{"formula": "β-In0.5Al0.5GaO3–β-In0.25Al0.75GaO3 heterointerface, (010) orientation, at the in-plane lattice constant of β-Ga2O3", "xc": "an ML model of a dielectric-dependent hybrid + SOC", "remark": "this method failed a lab check", "CBO (β-Al0.75In0.25GaO3 − β-Al0.5In0.5GaO3) [eV]": 0.64}
{"formula": "monoclinic AsSSn", "sg": "P2/m", "xc": "ML-HSE06+D3", "predicted VBM–CBM gap [eV]": 0.09}